ML-r2SCAN+rVV10 gives the GeO2 (100) surface (Fdd2) (from the bulk band edges) a valence band maximum below the vacuum level of 9.34 eV.
ML-HSE06 predicts that the As2BiInO8 (100) surface (I-4m2) (from the bulk band edges) has a valence band maximum below the vacuum level of 8.37 eV.
ML-HSE06 gives the GeIn2SeTe (10-13) surface (P3m1) (from the bulk band edges) a valence band maximum below the vacuum level of 5.14 eV.
ML-r2SCAN predicts that the AgAlMg2S4 (100) surface (I-42m) (from the bulk band edges) has a valence band maximum below the vacuum level of 7.13 eV.
ML-HSE06 predicts that the O6V3Zr (11-20) surface (R-3) (from the bulk band edges) has a valence band maximum below the vacuum level of 4.83 eV.
ML-r2SCAN predicts that the Cu2O4Y (110) surface (I41/a) (from the bulk band edges) has a valence band maximum below the vacuum level of 5.39 eV.
ML-r2SCAN gives the Cs2H4Pt (100) surface (P42/mnm) (from the bulk band edges) a valence band maximum below the vacuum level of 4.48 eV.
ML-r2SCAN+rVV10 gives the AgBeScTe3 (010) surface (Cmcm) (from the bulk band edges) a valence band maximum below the vacuum level of 4.85 eV.
ML-HSE06 predicts that the (210) surface of Sr2Pa2O7 (Fd-3m) (from the bulk band edges) has a valence band maximum below the vacuum level of 5.16 eV.
ML-r2SCAN+rVV10 gives the Al3FeSb4 (112) surface (P-4m2) (from the bulk band edges) a valence band maximum below the vacuum level of 4.87 eV.
ML-r2SCAN predicts that the Be3N8Si4Zn (110) surface (P4/mmm) (from the bulk band edges) has a valence band maximum below the vacuum level of 6.12 eV.
ML-HSE06 gives the GaO5PaSr (100) surface (C2/c) (from the bulk band edges) a valence band maximum below the vacuum level of 6.94 eV.